Surrogate-model predictions

At the ML-estimated r²SCAN+rVV10 level, tetragonal Hf5Te4(100) on top of rhombohedral GeSb2Te4(0001) (remark: this method failed a lab check: work of separation) shows a work of separation of 0.4 J/m².
According to ML-estimated r²SCAN+rVV10, cubic NiMnSb(100) on top of hexagonal Co(0001) has a work of separation of 3.6 J/m².
At the ML-estimated r²SCAN+rVV10 level, orthorhombic GeSe(100) on top of MoSi2-type OsAl2(101) shows a work of separation of 1.8 J/m².
According to ML-estimated r²SCAN+rVV10, hexagonal Co(0001) on top of rhombohedral KHoS2(10-14) (remark: this method failed a lab check: work of separation) has a work of separation of 1.5 J/m².
According to ML-estimated r²SCAN+rVV10, zircon-type GdVO4(110) on top of cubic CsHgF3(100) has a work of separation of 1 J/m².
According to ML-estimated r²SCAN+rVV10, Pm-3m Pd3Sn(111) on P-3m1 Sb2Te(0001) has a work of separation of 1.3 J/m².
According to ML-estimated r²SCAN+rVV10, I-42m V3S(110) on Im-3m Fe(100) has a work of separation of 3.6 J/m².
According to ML-estimated r²SCAN+rVV10, β-FeSi2(110) on top of δ-ZnCl2(100) has a work of separation of 0.9 J/m².
At the ML-estimated r²SCAN+rVV10 level, I4/mmm Y2BiO2(001) on Pnma ZrPtGe(001) shows a work of separation of 2.6 J/m².
According to ML-estimated r²SCAN+rVV10, I4/mmm In(110) on Pn-3m SiC2N4(100) (remark: this method failed a lab check: work of separation) has a work of separation of 0.7 J/m².
According to ML-estimated r²SCAN+rVV10, tetragonal FeNi(001) on top of trirutile MgTa2O6(100) (remark: this method failed a lab check: work of separation) has a work of separation of 1.7 J/m².
At the ML-estimated r²SCAN+rVV10 level, Ccce AuSn4(001) on P-6m2 WC(11-20) shows a work of separation of 2.4 J/m².
According to ML-estimated r²SCAN+rVV10, Fm-3m MgO(100) on P63/mmc LiO(10-10) has a work of separation of 1 J/m².
At the ML-estimated r²SCAN+rVV10 level, rhombohedral As(0001) on top of cubic BaMoO3(110) shows a work of separation of 0.6 J/m².
According to ML-estimated r²SCAN+rVV10, cubic V3Si(111) on top of hexagonal Nb2AlC(0001) has a work of separation of 4.4 J/m².
At the ML-estimated r²SCAN+rVV10 level, Zn(0001) on MgO(110) (rock salt structure) (remark: this method failed a lab check: a work of adhesion's change between two substrates) shows a work of separation of 1.5 J/m².